These calculated values have been blurred a little, so none is exact.

When a ZrPtGe(100) (Pnma)/SiO2(001) (P4_12_12) stack (remark: this method failed a lab check: a barrier's change between two metals on one substrate) is treated with approximate r²SCAN+rVV10 with HSE06 band edges, the p-type barrier height is 4.52 eV.
Estimated lowest site segregation energy ΔE_seg for Os in Ru at 400 K (approximate r2SCAN meta-GGA): about -0.05 eV.
Next is Sn solute in Ru at 450 K, where approximate r2SCAN meta-GGA puts the lowest site segregation energy ΔE_seg at about -1.09 eV.
Approximate dielectric-dependent hybrid with spin–orbit coupling | the junction between PbHfxGe1−xO3 (x = 0.5) and BiScO3 (substrate: NdScO3(001)) (remark: this method failed a lab check: barrier for electrons) | CBO (BiScO3 − PbHf0.5Ge0.5O3) | about 0.33 eV
For Al2Ge2O7(100) (C2/c) with a TeO2(100) (P4_12_12) overlayer, the approximate r²SCAN+rVV10 with HSE06 band edges VBO (TeO2 − Al2Ge2O7) is 0.39 eV.
With exchange and correlation described by approximate HSE06 hybrid DFT, the pairing energy (EF = Ev + Eg/2, energy cost of separating the pair) for the (W(In)–N(O)) defect complex in monoclinic InGaZnO4 (#10, an ordered alloy) (remark: W_In(+3) may not be converged) is 1.05 eV.
Q: What is the approximate r2SCAN meta-GGA interface segregation energy with respect to a bulk-like site in GaAs for Sn in place of Ga or In at the interface of In0.25Ga0.75As on GaAs(001) (1.56×10¹⁴ per cm²)? A: -0.05 eV.
The unrelaxed interfacial cleavage energy for TiS3 monolayer supported on Ta2Se, according to approximate r²SCAN+rVV10, is 0.30 J/m^2.
Next is Fm-3m Cs2SnCl6(100) on I41/a SrMoO4(001), where approximate r²SCAN+rVV10 puts the work per unit area to separate the interface into two free surfaces at about 0.61 J/m^2.
This section concerns the (Zn(In)–C(O)) defect complex in bixbyite In2O3 (#206), whose pairing energy (neutral defects, energy cost of separating the pair) in approximate HSE06 hybrid DFT is 3.21 eV.
